Surrogate-model predictions

Within ML-predicted HSE06, the S<sub>C</sub>-Co<sub>i</sub> complex in diamond (C) is found to have a binding energy (positive if they attract) (Fermi level at the valence band's top) of -2.7 eV.

In on O's site next to Se on O's site in bixbyite In2O3 in Ia-3 was studied in estimated HSE06, where its binding energy (positive if they attract) (In_O(+1) + Se_O(0) → In_O–Se_O(+1)) equals 1.05 eV.

The Ti<sub>Zn</sub>-Ti<sub>Zn</sub> complex in zincite (ZnO) was studied in surrogate HSE06, where its binding energy (positive if they attract) (Ti_Zn(+1) + Ti_Zn(+2) → Ti_Zn–Ti_Zn(+3)) equals -0.81 eV.

The Mn<sub>La</sub>-Sn<sub>Al</sub> complex in rhombohedral perovskite LaAlO<sub>3</sub> was studied in ML-HSE06, where its binding energy (positive if they attract) (Mn_La(-2) + Sn_Al(+1) → Mn_La–Sn_Al(-1)) equals 0.61 eV.

Within ML-predicted HSE06, the Fe<sub>Si</sub>-O<sub>i</sub> complex in beta-Si<sub>3</sub>N<sub>4</sub> is found to have a binding energy (positive if they attract) (between neutral defects) of 0.79 eV.

Within ML-estimated HSE06, the As<sub>N</sub>-Sr<sub>Al</sub> complex in w-AlN is found to have a binding energy (positive if they attract) (As_N(+1) + Sr_Al(0) → As_N–Sr_Al(+1)) of 1.5 eV.

The V<sub>Si</sub>-Mn<sub>i</sub> complex in 3C-SiC was studied in ML-predicted HSE06 (remark: shallow levels aren't counted), where its transition level above valence band (0/-1) equals 2.08 eV.

The Y<sub>Sr</sub>-V<sub>Sr</sub> complex in tetragonal SrTiO<sub>3</sub> was studied in ML-estimated HSE06, where its binding energy (positive if they attract) (Y_Sr(+1) + v_Sr(0) → Y_Sr–v_Sr(+1)) equals 0.01 eV.

Within estimated HSE06, interstitial chromium (Cr<sub>i</sub>) diffusion in ordered ferroelectric HfZrO<sub>4</sub> in Pc (neutral charge state) is found to have a migration barrier of 1.94 eV.

The Ta<sub>Ge</sub>-Y<sub>Ge</sub> complex in argutite (GeO<sub>2</sub>) was studied in estimated HSE06, where its binding energy (positive if they attract) (Fermi level at mid-gap) equals 0.62 eV.

Within ML-estimated HSE06, the Ca<sub>Al</sub>-O<sub>i</sub> complex in alpha-Al<sub>2</sub>O<sub>3</sub> (remark: shallow levels aren't counted) is found to have a transition level below conduction band (+2/+1) of 7.75 eV.

The C<sub>Si</sub>-Ca<sub>Si</sub> complex in α-quartz SiO<sub>2</sub> in P3<sub>2</sub>21 was studied in ML-estimated HSE06, where its binding energy (positive if they attract) (Fermi level at the valence band's top) equals 1.24 eV.

Within ML-predicted HSE06, the F<sub>S</sub>-Na<sub>Zn</sub> complex in zinc-blende ZnS is found to have a binding energy (positive if they attract) (F_S(+1) + Na_Zn(-1) → F_S–Na_Zn(0)) of 1.37 eV.

Within surrogate HSE06, Cl on Se's site next to interstitial Be in 2H-WSe2 in P63/mmc is found to have a binding energy (positive if they attract) (Cl_Se(+1) + Be_i(+1) → Cl_Se–Be_i(+2)) of -0.27 eV.

Within ML-HSE06, Ca on Hf's site next to interstitial Ni in monoclinic HfO2 in P21/c is found to have a binding energy (positive if they attract) (between neutral defects) of 4.64 eV.

Within ML-estimated HSE06, Au migration by the interstitial mechanism in ZrO2 in P21/c (monoclinic, charge +1) is found to have a migration barrier of 2.04 eV.

Within ML-HSE06, In on Ga's site next to Si on As's site in zinc-blende GaAs in F-43m is found to have a binding energy (positive if they attract) (between neutral defects) of -0.04 eV.

The Ag<sub>B</sub>-Mn<sub>i</sub> complex in hexagonal BN was studied in ML-predicted HSE06 (remark: shallow levels aren't counted), where its transition level above valence band (0/-1) equals 2.84 eV.

Ge on Zn's site next to Sb on Zn's site in InGaZnO4 in P2/m (an ordered alloy) was studied in estimated HSE06, where its binding energy (positive if they attract) (Ge_Zn(+2) + Sb_Zn(+1) + 2 e⁻ → Ge_Zn–Sb_Zn(+1)) equals -0.4 eV.

Within ML-HSE06, the V<sub>Si</sub>-Cu<sub>i</sub> complex in diamond cubic Si is found to have a binding energy (positive if they attract) (v_Si(-2) + Cu_i(+1) → v_Si–Cu_i(-1)) of 2.03 eV.

Within ML-estimated HSE06, the Al<sub>In</sub>-Si<sub>Ga</sub> complex in CuAu-I ordered InGaAs<sub>2</sub> in P-4m2 (ordered alloy) is found to have a binding energy (positive if they attract) (between neutral defects) of -0.05 eV.

Within ML-predicted r2SCAN, Cu migration by the interstitial mechanism in YF3 in Pnma (orthorhombic, charge +1) is found to have a migration barrier of 1.08 eV.

Vacancy-mediated strontium diffusion on the gallium sublattice in wurtzite GaN in P6<sub>3</sub>mc (4- charge state) was studied in ML-estimated HSE06, where its migration barrier equals 2.59 eV.

Within surrogate HSE06, the Sn<sub>La</sub>-Be<sub>i</sub> complex in hexagonal La<sub>2</sub>O<sub>3</sub> (remark: shallow levels aren't counted) is found to have a transition level above valence band (+1/-1) of 4.08 eV.